Neural-network predictions for materials that may not exist (not calculations)

## amorphous SiO2–HfO2 dielectric stack incorporating a layer of Li–Mo–O with cation fractions of 75% Li and 25% Mo
ML-DFT-r2SCAN results
remark: a learned potential made the glass; this method failed a lab check; the HfO2 is largely crystalline
threshold shift: -0.87 V